Machine-learning estimates, not calculations

Q: What does surrogate HSE06 give for an interstitial Ni atom directly beside the P_Ge substitutional defect in germanium?
A: The binding energy of the neutral pair is 0.02 eV.

Q: What does surrogate HSE06 give for mobile interstitial Ga in charge state +1 in ZnTe (zinc-blende)?
A: The migration barrier is 0.93 eV.

Task: estimate the estimated HSE06 result for iodine migration by the vacancy mechanism in Ga2O3 (space group C2/m) (β-phase, on O's site, paired with a vacancy of O, charge +3).
Answer: long-range migration barrier 2.57 eV

Q: What does ML-estimated HSE06 give for the nearest-neighbour pair of a vacant C site and Sb at a site normally held by Si in 4H-SiC?
A: The binding energy of the neutral pair is 2.97 eV.

Q: What does ML-predicted HSE06 give for the 1NN complex of an interstitial O atom with a single Zn atom replacing Al in alpha-Al2O3?
A: The reaction energy gain for Zn_Al(-1) + O_i(+1) → Zn_Al–O_i(0) is 0.95 eV.

Task: estimate the ML-estimated r2SCAN result for mobile interstitial Ag carrying total charge +2 in HfO2 (polar orthorhombic).
Answer: migration barrier 1.67 eV

Task: estimate the surrogate HSE06 result for the first-neighbour pair formed by the V_O defect and Se occupying one O site in bixbyite In2O3 (space group Ia-3).
Answer: Fermi-level-dependent binding energy at mid-gap 0.58 eV

Q: What does surrogate HSE give for Ca on Ti's site next to interstitial vanadium (V, which isn't a vacancy) in anatase TiO2 (space group I41/amd) (remark: shallow levels aren't counted)?
A: The acceptor level (-/0) above Ev is 3.3 eV.

Q: What does surrogate HSE06 give for the Ca_C-V_C pair [+2] in C (diamond-cubic)?
A: The long-range migration barrier is 8.42 eV.

Task: estimate the estimated r2SCAN result for Ni atom at an interstitial site carrying total charge +1 in AlN (wurtzite).
Answer: energy barrier for diffusion (excluding formation) 1.04 eV

Task: estimate the ML-HSE06 result for a nearest-neighbor pair of a Zr atom occupying a Si site and a Ti_Si substitution in beta-Si3N4 (remark: shallow levels aren't counted).
Answer: ε(-2/-3) referenced to the valence band edge 5.52 eV

Task: estimate the surrogate HSE06 result for a cadmium atom occupying a gallium site paired with substitutional copper on the gallium sublattice in wurtzite GaN (remark: shallow levels aren't counted).
Answer: -1/-2 level, VBM-referenced 1.17 eV